In place of calculations or measurements, all entries below give a machine-learned model's estimate of what the named method would yield. Some random noise has been added.

The estimated HSE06 hybrid DFT result for the binding energy for neutral pair from neutral constituents (positive if bound) of the C-Pt pair (C(Hf)–Pt(Hf)) in hafnium zirconate (Pc, monoclinic, modeled as an ordered alloy) is about 0.4 eV.
Evaluating the pairwise binding energy for an added niobium atom on top of the layer directly beside an extra sodium atom on the monolayer in single-layer WSe2 (remark: all defects neutral) with estimated HSE06 hybrid DFT gives -0.1 eV.
Within the estimated HSE06 hybrid DFT approximation, the binding energy (positive if they attract) (between neutral defects) for the Ni_i-In_B associate in h-boron nitride (P6_3/mmc, No. 194) takes the value 1.6 eV.
For a phosphorus–chromium defect pair (P_{O}–Crᵢ) in beta-Ga₂O₃ (C2/m, no. 12), estimated HSE06 hybrid DFT gives the association energy for neutral pair from neutral constituents (positive = bound) as 2.5 eV.
